Estimated by a model fitted to DFT

estimated r2SCAN+rVV10 gives orthorhombic copper monotelluride (001)/cubic FeNi3(100) a work per unit area to separate the interface into two free surfaces of 1.74 J/m². estimated r2SCAN+rVV10 gives hexagonal Mo2GaC(0001)/tetragonal praseodymium oxytelluride (101) (remark: this method failed a lab check: work of separation) a work per unit area to separate the interface into two free surfaces of 1.73 J/m². estimated r2SCAN+rVV10 gives I4/mmm Hf3Te2(001) on I-42d CaGeN2(100) (remark: this method failed a lab check: work of separation) a work per unit area to separate the interface into two free surfaces of 0.52 J/m². estimated r2SCAN+rVV10 gives Pm-3m YbIn(111) on F-43m AgI(111)B (remark: this method failed a lab check: work of separation) a work per unit area to separate the interface into two free surfaces of 1.09 J/m². estimated r2SCAN+rVV10 predicts that rhodium(001) on top of calcium oxide (001) (rock salt type) (remark: this method failed a lab check: a work of adhesion's change between two substrates) has a reversible work per unit area to separate the interface into two free surfaces of 1.22 J/m². estimated r2SCAN+rVV10 predicts that Im-3m Mo(110) on Pm-3m Sc3InN(110) has a work per unit area to separate the interface into two free surfaces of 2.66 J/m². estimated r2SCAN+rVV10 gives cubic HfRu(100)/tetragonal zinc fluoride (110) (remark: this method failed a lab check: work of separation) a work per unit area to separate the interface into two free surfaces of 2.91 J/m². estimated r2SCAN+rVV10 predicts that cubic LaPt2(111)/L12 ScRh3(100) has a work per unit area to separate the interface into two free surfaces of 4.11 J/m².